# Neural-network predictions for known or invented materials

Q: What does ML-DFT (r2SCAN) give for NpTl2KF8 (I-4m2)?
A: The electron density of states mass is 18.6 m_e.

Task: estimate the ML-r2SCAN+rVV10 result for Ta2Ba4K3Cs3O12 (C2/m).
Answer: electron density of states mass 0.72 m_e

Task: estimate the ML-DFT (r2SCAN) result for LiBiC2O6 (C2/c).
Answer: electron density of states mass 3.6 m_e

Q: What does ML-r2SCAN+rVV10 give for Ca5TeSe4 (I4/m)?
A: The electron density of states mass is 0.92 m_e.

Task: estimate the ML-r2SCAN+U+rVV10 result for VSnKCl6 (P312).
Answer: electron density of states mass 4.7 m_e

Task: estimate the ML-r2SCAN+U result for NaMnPO4 (sodium manganese orthophosphate) (Pnma).
Answer: electron density of states mass 0.49 m_e

Task: estimate the ML-DFT (r2SCAN) result for LiLaYTaO6 (Pc).
Answer: electron density of states mass 4.7 m_e

Task: estimate the ML-r2SCAN+rVV10 result for RbSb6TeS12 (P21/c).
Answer: electron density of states mass 2.05 m_e

Q: What does ML-DFT (r2SCAN) give for WBa2O4 (Pbca)?
A: The electron density of states mass is 2.37 m_e.

Q: What does ML-DFT (r2SCAN) give for CsYN4H8 (C2/c)?
A: The electron density of states mass is 0.44 m_e.

Q: What does ML-r2SCAN+U give for CaCoF4 (I4/mcm)?
A: The electron density of states mass is 5.0 m_e.

Task: estimate the ML-r2SCAN+rVV10 result for Na2MgI2Br2 (Cmmm).
Answer: electron density of states mass 0.33 m_e